A fitted model's guesses for materials that may not exist (not simulated directly)

compound	space group	system	theory	remark	result
Mg3CrO6	P-421m	-	ML-r2SCAN+rVV10	-	predicted energy gap 1.31 eV
Ti$_{9}$Nb$_{3}$Co$_{2}$Pt$_{3}$W	I4/mmm	-	ML-r²SCAN	-	predicted energy gap 0.00 eV
La4Cu3Ge	Pmm2	(001) surface	ML-r²SCAN	-	hydrogen adsorption energy calculated with the r²SCAN functional -0.73 eV
interface between ZrNi$_{3}$ and Ga$_{2}$AsSb(110)	-	-	ML-r²SCAN	-	interfacial energy γ 0.69 J m⁻²
Ti$_{2}$Al$_{3}$GaS$_{10}$	P4/nmm	single Ga ↔ Ti site swap, charge: 0	ML-r²SCAN	-	formation energy of a close antisite pair 1.15 eV
Y$_{3}$Ti$_{3}$Ge$_{6}$PPd$_{6}$	R-3m	-	ML-r²SCAN	-	intrinsic resistivity at 300 K 88 μΩ-cm
MgNbSb	I4/mmm	-	ML-r²SCAN	-	bulk modulus B$_{0}$ 84 GPa
Mn	Fm-3m	dilute Ba solute	ML-r²SCAN	-	heat of solution with respect to the pure elemental solute 4.33 eV
GaAs/AlSb$_{0.375}$As$_{0.625}$ heterojunction (substrate: GaAs(001))	-	-	ML-HSE06 + spin-orbit coupling	this method failed a lab check	ΔE$_{v}$ (first layer relative to the second layer) -0.14 eV
Ca$_{3}$BiN(110) (Pm-3m) on top of CdSe(110) (F-43m)	-	-	ML-r2SCAN+rVV10 with HSE06 band edges	-	ΔE$_{v}$ (film relative to the substrate) 1.87 eV
Sn$_{2}$CdSiSe$_{3}$S	Cm	-	ML-r2SCAN+rVV10	-	conduction-band effective mass 0.31 m_e
Li$_{4}$Ca$_{2}$MgSn$_{2}$N$_{6}$	C2/m	N-site vacancy, in the growth that favours it most	ML-r2SCAN with HSE06 band edges	further charges may be stable	formation energy with the Fermi level at midgap 1.31 eV